ML-HSE06+SOC gives a MgS/AlAs0.75P0.25 heterostructure (substrate: Ge(110)) an estimated energy gap of MgS of 4.5 eV.